A fitted model's guesses for possibly hypothetical materials (not first-principles results).

| compound | symmetry | theory | energy offset between the first and second valence bands [eV] |
|---|---|---|---|
| GaSm4AsS9 | Aea2 | ML-r2SCAN | 0.002 |
| monoclinic C$_6$H$_7$AgSr$_2$O$_3$Pb | P2$_1$/c, No. 14 | ML-r²SCAN+rVV10 | 0.005 |
| RbC4O2N2H3Te | C2/m | ML-r2SCAN | 0.482 |
| CsAl(SeO4)2 | R-3 | ML-r2SCAN | 0.000 |
| orthorhombic CsLuBePoTe$_4$ | Imm2, No. 44 | ML-r²SCAN+rVV10 | 0.248 |
| tetragonal CdIn$_2$GeP$_4$ | I$\bar{4}$, No. 82 | ML-r²SCAN+rVV10 | 0.008 |
| rhombohedral K$_2$Ce$_2$SnSe$_6$ | R3, No. 146 | ML-r²SCAN+rVV10 | 0.619 |
| monoclinic BaSr$_3$Mg$_4$Cl$_2$F$_{14}$ | P2$_1$/m, No. 11 | ML-r2SCAN | 0.003 |
| rhombohedral SrAc$_2$S$_4$ | R$\bar{3}$m, No. 166 | ML-r²SCAN+rVV10 | 0.212 |
| Sn2InCdMgP5 | I-4 | ML-r2SCAN | 0.002 |
| rhombohedral Ba$_4$GaWReO$_{12}$ | R3m, No. 160 | ML-r2SCAN | 0.007 |
| Na2U2O7 | Cmce | ML-r2SCAN | 0.050 |